These calculated values have been blurred a little, so none is exact

zinc-blende InP in F-43m, O on P's site next to Se on P's site by approximate HSE06 (remark: the host may rearrange around O_P–Se_P(0)) => (0/2+) transition level above the valence band 1.66 eV
diamond cubic Si, V_Si-Te_Si associate by approximate HSE06 => (0/+) donor level above the valence band -0.43 eV
alpha-Al2O3 in R-3c, Ga on Al's site next to Ti on Al's site by approximate HSE06 => (-/0) acceptor level above the valence band 6.28 eV
zircon-type HfSiO4, V_Hf by approximate HSE06 (remark: v_Hf(-4) may not be converged) => (4-/2-) transition level above the valence band 1.91 eV
3C-SiC in No. 216, V_Si-C_Si associate by approximate HSE06 (remark: C_Si–v_Si can rearrange into a lower defect) => (-/0) acceptor level above the valence band 0.97 eV
ZrSiO4 in I41/amd, Al on Si's site next to N on O's site by approximate HSE06 (remark: Al_Si–N_O(+6) has rearranged away from the named sites; Al_Si–N_O(+6) may not be converged; Al_Si–N_O(+4) has rearranged away from the named sites) => (4+/6+) transition level above the valence band 0.8 eV
wurtzite GaN, V_N-O_N associate by approximate HSE06 => (0/+) donor level above the valence band 2.32 eV
cubic Sc2O3, F_O-F_O associate by approximate HSE06 => (2-/-) double acceptor level above the valence band 6.24 eV
InGaZnO4 in No. 10, V_Ga-Hf_In associate, ordered alloy structure by approximate HSE06 (remark: Hf_In–v_Ga(+2) can rearrange into a lower defect; the host may rearrange around Hf_In–v_Ga(+2); the host may rearrange around Hf_In–v_Ga(+1); Hf_In–v_Ga can rearrange into a lower defect) => (+/2+) double donor level above the valence band 0.7 eV
CuAu-I ordered InGaAs2 in No. 115, V_In-Sn_In associate, ordered alloy structure by approximate HSE06 (remark: Sn_In–v_In can rearrange into a lower defect) => (2-/-) double acceptor level above the valence band 0.68 eV
β-Ga2O3, Zn_Ga-N_O associate by approximate HSE06 (remark: N_O–Zn_Ga(+6) is lower with its parts further apart; N_O–Zn_Ga(+6) may not be converged; the host may rearrange around N_O–Zn_Ga(+4)) => (4+/6+) transition level above the valence band 0.59 eV
ferroelectric orthorhombic HfO2, H_i-Al_Hf associate by approximate HSE06 => (0/+) donor level above the valence band 0.1 eV